{"compound": "monolayer GaTe on RhTe2", "method": "ML-r²SCAN+rVV10 with HSE06 band edges", "remark": "this method failed a lab check", "Schottky barrier height for electrons [eV]": 1.07}